Estimates, from a fitted model

Columns: ML-estimated characteristic Debye temperature [K]; ML-estimated modulus of elasticity [GPa]
orthorhombic GeNi2S4 (space group Pnma, #62), 346 98
Sr0.94Fe3.3Os0.7Sb12.08, 284 126
Zr2Ni0.1Fe0.9, 256 73
NdSi4Ru9, 393 264
CaY2Cu4S6, 312 87
cubic Ho3Ge13Rh4 (space group Pm-3n, #223), 306 133
Ho3Ga15Te4Os5, 248 124
Ga8Fe3Nb7, 411 236
NiLiAs, 307 78
Ho2Si5Ru3, 398 218
CuTaS2, 274 125
BeSi, 743 181
GaLaSSeO, 259 84
Pt3O, 220 157
CoK2Se2, 185 26.7
NbFe1.19Ni0.04Te3, 192 54
MnLuGe, 294 144
FeSr2PO3F6, 369 75
Co0.69Ge1.31CrGa, 363 161
K0.95Ni1.76Cu0.1Se2, 199 43.1
Ca2ZnGe3, 316 88
V6LuSi6, 621 288
Cs2SnTe3, 103 14.2
InIrZr, 249 145